| Crystal | Space group | Case | Functional | Work function φ [eV] |
|---|---|---|---|---|
| orthorhombic intermetallic Er2Ag3Ga5 | No. 72 | (110)-oriented surface | ML-r²SCAN | 4.1 |
| monoclinic PtGeSb | No. 14 | (112)-oriented surface | ML-r²SCAN | 4.7 |
| tetragonal intermetallic V4Zn9Ga3 | No. 123 | (113)-oriented surface | ML-r²SCAN | 4.4 |
| Fe7Y3 | C2/m | (010) surface | ML-r²SCAN | 3.4 |
| orthorhombic intermetallic Ca3Zn2Bi2 | No. 65 | (041)-oriented surface | ML-r²SCAN | 3.4 |
| orthorhombic intermetallic V2Pd6Zn | No. 69 | (012)-oriented surface | ML-r²SCAN | 4.6 |
| tetragonal cadmium gallium tin arsenide CdGa2SnAs4 | No. 121 | (102)-oriented surface | ML-r²SCAN | 4.8 |
| hexagonal intermetallic AlZnSn2 | No. 191 | (30-31)-oriented surface | ML-r²SCAN | 4.2 |